Machine-learning estimates, not calculations

[ML-estimated r²SCAN+rVV10] tetragonal In(101) on top of cubic K2SiF6(111) (remark: this method failed a lab check: work of separation): work of separation = 0.19 J/m²
[ML-estimated r²SCAN+rVV10] cubic La(111) on top of cubic PbSe(100) (remark: this method failed a lab check: work of separation): work of separation = 1.74 J/m²
[ML-estimated r²SCAN+rVV10] P63/mmc Ta2AlC(0001) on Fm-3m ZrO2(111) (remark: this method failed a lab check: work of separation): work of separation = 2.18 J/m²
[ML-estimated r²SCAN+rVV10] tetragonal YSi2(001) on top of tetragonal Cu2ZnGeS4(001) (remark: this method failed a lab check: work of separation): work of separation = 0.95 J/m²
[ML-estimated r²SCAN+rVV10] TiN(001) (rock salt type) covered by CuAu(101) (remark: this method has passed no lab check, and failed one on pairs that react): work of separation = 1.63 J/m²
[ML-estimated r²SCAN+rVV10] I4/mmm WSi2(001) on P-4m2 InGaAs2(001) [zincblende (100)] (remark: this method failed a lab check: work of separation): work of separation = 1.43 J/m²
[ML-estimated r²SCAN+rVV10] hexagonal Ru(0001) on top of tetragonal Pt3Ge(112): work of separation = 3.91 J/m²
[ML-estimated r²SCAN+rVV10] Fm-3m Al(110) on I41/amd Mg2NF(001) (remark: this method failed a lab check: work of separation): work of separation = 1.3 J/m²
[ML-estimated r²SCAN+rVV10] cubic Pd3Sn(111) on top of hexagonal AlTi4N3(0001): work of separation = 4.28 J/m²
[ML-estimated r²SCAN+rVV10] tetragonal MoSi2(101) on top of triclinic HfZrO4(001) [baddeleyite (001)] (remark: this method failed a lab check: work of separation): work of separation = 1.4 J/m²
[ML-estimated r²SCAN+rVV10] tetragonal V3S(110) on top of cubic ScPdSb(110) (remark: this method failed a lab check: work of separation): work of separation = 2.17 J/m²
[ML-estimated r²SCAN+rVV10] R-3 CaSnO3(01-12) on R-3m B6As(01-12): work of separation = 3.03 J/m²
[ML-estimated r²SCAN+rVV10] B-terminated MoB2(0001) (rhombohedral MoB2 type) covered by TiN(001) (remark: this method has passed no lab check, and failed one on pairs that react): work of separation = 2.24 J/m²
[ML-estimated r²SCAN+rVV10] Co-terminated CoSi(111) (FeSi type) covered by Pt3Sn(111) (remark: this method has passed no lab check, and failed one on pairs that react): work of separation = 3.07 J/m²
[ML-estimated r²SCAN+rVV10] cubic NbN(100) on top of cubic NbRh3(100): work of separation = 3.36 J/m²
[ML-estimated r²SCAN+rVV10] P21 Te2O5(001) on P63/mmc MoS2(0001): work of separation = 0.23 J/m²